compound	theory	valence offset (film less substrate) [eV]
CuGaSe2(110)/KAs(001) heterojunction	ML-r²SCAN+rVV10 with HSE06 band edges	-1.11